Machine-learning estimates, not calculations

We ran ML-r2SCAN+rVV10 on LuVO4(100) covered by Sb2TeSe2(0001) and found that its work of interfacial separation is 0.32 J m⁻². We ran ML-r2SCAN+rVV10 on TiTc(100) covered by TiH2(101) and found that its work of interfacial separation is 3.66 J m⁻². We ran ML-r2SCAN+rVV10 on Cd(0001) covered by LaZn5(10-10) and found that its work of interfacial separation is 1.61 J m⁻². We ran ML-r2SCAN+rVV10 on Co2Si(101) covered by Pd(100) and found that its work of interfacial separation is 4.29 J m⁻². When Ta2Se(001) covered by Mo5Ge3(100) is calculated with ML-r2SCAN+rVV10, the work of interfacial separation is 1.07 J m⁻². When CoPt(101) covered by PdHg(110) is calculated with ML-r2SCAN+rVV10, the work of interfacial separation is 2.56 J m⁻². When Sc(0001)/tugarinovite-type WO2(100) is calculated with ML-r2SCAN+rVV10 (remark: this method has passed no lab check, and failed one on pairs that react), the work of separation (WoS) is 3.31 J m⁻². We ran ML-r2SCAN+rVV10 on P6/mmm NdGa2(10-11) on P4/mmm NbIr(110) and found that its work of interfacial separation is 3.67 J m⁻². When Pm-3m TlBr(110) on Pnnm InS(010) is calculated with ML-r2SCAN+rVV10, the work of interfacial separation is 0.47 J m⁻². We ran ML-r2SCAN+rVV10 on Pna21 MgSiN2(010) on P42/nmc HfO2(001) and found that its work of interfacial separation is 3 J m⁻². When RbLaSe2(0001) covered by KDyS2(0001) is calculated with ML-r2SCAN+rVV10, the work of interfacial separation is 0.83 J m⁻². We ran ML-r2SCAN+rVV10 on Pnma MoGe2(101) on I4/mmm Ba2ZrS4(001) (remark: this method failed a lab check: work of separation) and found that its work of interfacial separation is 1.06 J m⁻². We ran ML-r2SCAN+rVV10 on Fd-3m YPt2(111) on Fm-3m PrH2(111) and found that its work of interfacial separation is 2.47 J m⁻². We ran ML-r2SCAN+rVV10 on hexagonal CdSe(10-10) covered by B(10-11) and found that its work of interfacial separation is 1.91 J m⁻². We ran ML-r2SCAN+rVV10 on MgCl2(0001) covered by fcc Co(111) (remark: this method failed a lab check: work of separation) and found that its work of interfacial separation is 0.32 J m⁻². We ran ML-r2SCAN+rVV10 on Bi4Si3O12(110) covered by Cu3Au(110) (remark: this method failed a lab check: work of separation) and found that its work of interfacial separation is 1.01 J m⁻².